Estimates for ideal, clean interfaces

ScPt3(100) deposited on BaBr2(001) by surrogate r²SCAN+rVV10 (remark: this method failed a lab check: work of separation) => work of separation 0.79 J/m²